Estimates for ideal, clean interfaces

{"formula": "cubic SrPd2 (110) on top of tetragonal W5Si3 (110)", "xc": "ML-predicted r2SCAN+rVV10", "work of separation [J/m²]": 3.06}
{"formula": "cubic Pd (100) on top of cubic LaN (100)", "xc": "ML-predicted r2SCAN+rVV10", "remark": "this method failed a lab check: work of separation", "work of separation [J/m²]": 2.42}
{"formula": "cubic Y2C3 (100) on top of cubic HoS (100)", "xc": "ML-predicted r2SCAN+rVV10", "work of separation [J/m²]": 1.31}
{"formula": "P6/mmm ZrB2(11-20) on Fd-3m LuIr2(100)", "xc": "ML-predicted r2SCAN+rVV10", "work of separation [J/m²]": 4.42}
{"formula": "cubic Cu3TaTe4 (110) on top of cubic ZnSe (110)", "xc": "ML-predicted r2SCAN+rVV10", "work of separation [J/m²]": 0.62}
{"formula": "P-421m BaTe3(100) on R-3m Sr2NI(10-14)", "xc": "ML-predicted r2SCAN+rVV10", "work of separation [J/m²]": 0.63}
{"formula": "orthorhombic YGe3 (010) on top of cubic Ta (111)", "xc": "ML-predicted r2SCAN+rVV10", "work of separation [J/m²]": 4.51}
{"formula": "trigonal BaMg2As2 (0001) on top of cubic K2O (111)", "xc": "ML-predicted r2SCAN+rVV10", "work of separation [J/m²]": 1.43}
{"formula": "cubic YB12 (111) on top of cubic ThO2 (111)", "xc": "ML-predicted r2SCAN+rVV10", "remark": "this method failed a lab check: work of separation", "work of separation [J/m²]": 1.62}
{"formula": "Fm-3m YP(100) on Cmcm Pd3Te2(010)", "xc": "ML-predicted r2SCAN+rVV10", "work of separation [J/m²]": 1.67}
{"formula": "P6/mmm LaCu2(10-11) on R-3m Bi2Se3(0001)", "xc": "ML-predicted r2SCAN+rVV10", "remark": "this method failed a lab check: work of separation", "work of separation [J/m²]": 1.39}
{"formula": "orthorhombic IrGe (011) on top of hexagonal SrPd5 (10-10)", "xc": "ML-predicted r2SCAN+rVV10", "work of separation [J/m²]": 2.95}
{"formula": "cubic VN (100) on top of cubic V (110)", "xc": "ML-predicted r2SCAN+rVV10", "work of separation [J/m²]": 4.39}
{"formula": "tetragonal CoPt (001) on top of orthorhombic NaMgF3 (010)", "xc": "ML-predicted r2SCAN+rVV10", "remark": "this method failed a lab check: work of separation", "work of separation [J/m²]": 0.83}
{"formula": "orthorhombic PtSi (100) on top of hexagonal ZrTe (10-10)", "xc": "ML-predicted r2SCAN+rVV10", "work of separation [J/m²]": 0.78}
{"formula": "hexagonal Ru (0001) on top of cubic ScPd3 (111)", "xc": "ML-predicted r2SCAN+rVV10", "work of separation [J/m²]": 4}
{"formula": "tetragonal TaRu (111) on top of orthorhombic La2TiO5 (001)", "xc": "ML-predicted r2SCAN+rVV10", "remark": "this method failed a lab check: work of separation", "work of separation [J/m²]": 2.71}
{"formula": "cubic SrMg (111) on top of cubic AlAs (110)", "xc": "ML-predicted r2SCAN+rVV10", "remark": "this method failed a lab check: work of separation", "work of separation [J/m²]": 1.29}
{"formula": "tetragonal Sn (101) on top of cubic SrF2 (110)", "xc": "ML-predicted r2SCAN+rVV10", "remark": "this method failed a lab check: work of separation", "work of separation [J/m²]": 0.29}
{"formula": "hexagonal Re (10-10) on top of orthorhombic InGaN2 (010) [wurtzite (10-10)]", "xc": "ML-predicted r2SCAN+rVV10", "remark": "this method failed a lab check: work of separation", "work of separation [J/m²]": 2.88}
{"formula": "tetragonal MnPt (110) on top of hexagonal YSi2 (11-20)", "xc": "ML-predicted r2SCAN+rVV10", "work of separation [J/m²]": 3.02}
{"formula": "cubic GaAs (100) on top of tetragonal Cu2CdSnS4 (001)", "xc": "ML-predicted r2SCAN+rVV10", "work of separation [J/m²]": 0.88}
{"formula": "orthorhombic PdSi (101) on top of tetragonal BaS3 (101)", "xc": "ML-predicted r2SCAN+rVV10", "remark": "this method failed a lab check: work of separation", "work of separation [J/m²]": 1.03}
{"formula": "I-42d MgSiAs2(001) on P212121 As2O5(100)", "xc": "ML-predicted r2SCAN+rVV10", "work of separation [J/m²]": 2.59}